Task: estimate the ML-r²SCAN result for a dilute Ta solute in W (Im-3m).
Answer: solution energy E_sol (elemental solute reference) -0.53 eV

Task: estimate the ML-r²SCAN+D4 result for the (011) surface of VMoSe4 (P1).
Answer: surface energy per unit area 0.35 J/m^2

Task: estimate the ML-r²SCAN+rVV10 with HSE06 band edges result for Pca21 CoAsS(010) with a Fm-3m LaH2(111) overlayer (remark: this method failed a lab check).
Answer: Schottky barrier Φn 0.71 eV

Task: estimate the ML-r²SCAN result for AuOsPt (R-3m, No. 166).
Answer: ΔEf 0.13 eV/atom

Q: What does ML-r²SCAN+rVV10 give for BiBrSe (Pnma, No. 62)?
A: The bulk modulus K is 23.5 GPa.

Task: estimate the ML-r²SCAN+rVV10 with HSE06 band edges result for Zn(0001) on a TiO2(001) (anatase structure) substrate.
Answer: Schottky barrier Φn 0.09 eV

Task: estimate the ML-r²SCAN result for a (112) slab of Ac2CoN2 (I4/mmm, No. 139).
Answer: electron work function 2.29 eV

Task: estimate the ML-r²SCAN+rVV10 result for Co3Pt7Sb2Te16 (P321, No. 150).
Answer: bulk modulus K 55 GPa

Q: What does ML-r²SCAN give for a (100) slab of BCoO6W (P4/nnc, No. 126)?
A: The surface energy per unit area is 0.70 J/m^2.

Task: estimate the ML-r²SCAN+rVV10 with HSE06 band edges result for a P42/mnm SnO2(100)/Pm-3m SrTiO3(100) heterostructure.
Answer: valence band offset Ev(SnO2) − Ev(SrTiO3) -0.81 eV

Q: What does ML-r²SCAN give for K2Na3LiV2O8 (I-42d)?
A: The εs is 7.5.

Q: What does ML-r²SCAN give for F6LiNaRbTl (P21/c, No. 14)?
A: The ΔEf is -2.63 eV/atom.

Q: What does ML-RPBE give for the (001) surface of LiMo3S4 (P-1)?
A: The CO adsorption energy (RPBE) is -0.84 eV.

Task: estimate the ML model of the study of a defect (r²SCAN+rVV10, against HSE06's band edges) result for Pt substituting for Zn (Pt(Zn)) in Cd2Se3TeZn2 (C2, No. 5) (remark: further charges may be stable).
Answer: ΔEf of the defect at midgap under optimal growth conditions for its formation 2.16 eV

Q: What does ML-HSE give for AgPbS3Sb (Cmcm, No. 63)?
A: The predicted E_gap is 1.37 eV.

Task: estimate the ML-r²SCAN result for a (112) slab of P3Ta5 (I4/mcm, No. 140).
Answer: electron work function 3.88 eV

Task: estimate the ML-r²SCAN+rVV10 result for P63mc GaN(10-10)/C2/c GdNbO4(010) (remark: this method failed a lab check).
Answer: interfacial work of separation 1.36 J/m^2

Q: What does ML-r²SCAN+rVV10 with HSE06 band edges give for Mg vacancy in SrMg2Bi2 (P-3m1) (remark: further charges may be stable)?
A: The ε(0/−) − Ev is 0.00 eV.

Task: estimate the ML-r²SCAN, quasi-harmonic to first order result for O16PdZn7 (R-3, No. 148).
Answer: average linear CTE at room temperature (r2SCAN) 9.7 ×10⁻⁶ K⁻¹

Q: What does ML-HSE give for Li2MnSe2 (Ibam, No. 72)?
A: The optical permittivity ε_opt is 4.67.

Q: What does ML-r²SCAN+rVV10 give for amorphous Nb42Si32Ge16Bi10 oxide (remark: a learned potential made the glass)?
A: The mass density ρm is 3.88 g/cm³.

Q: What does ML-r²SCAN give for CeMgS6Y2 (P21/c, No. 14)?
A: The predicted E_gap is 1.16 eV.

Task: estimate the ML-r²SCAN+rVV10 result for Ru(0001)/PdSe2 monolayer.
Answer: rigid work of separation 3.44 J/m^2

Task: estimate the ML-HSE result for As substituting for Ge (As(Ge)) in Ge5Si11 (P1, No. 1) (remark: further charges may be stable).
Answer: ε(0/−) − Ev 1.30 eV